Machine-learning estimates, not calculations

cubic ScPd3 (111) deposited on cubic Li2S (110); surrogate r²SCAN+rVV10 (remark: this method failed a lab check: work of separation); work of separation 1.2 J/m²
tetragonal Y2BiO2 (103) deposited on cubic Cu (110); surrogate r²SCAN+rVV10; work of separation 1.6 J/m²
hexagonal Ni3N (10-11) deposited on rhombohedral NiS (10-11); surrogate r²SCAN+rVV10; work of separation 3.1 J/m²
Fm-3m MgSe(100) on P-3m1 CaMg2As2(0001); surrogate r²SCAN+rVV10; work of separation 0.7 J/m²